At the ML-r2SCAN level, Ca₂Pt₃Al₄Si [P4̄m2] shows an energy width ΔE of the hyperbolic window of 0.000 eV.